Surrogate-model predictions

crystal; functional; work of separation [J/m²]
Pm-3m ErMg(110) on P-3m1 Zr5Te6(11-20); ML-estimated r2SCAN+rVV10; 1.88
RbF(100)/PbBrF(001); ML-estimated r2SCAN+rVV10; 0.16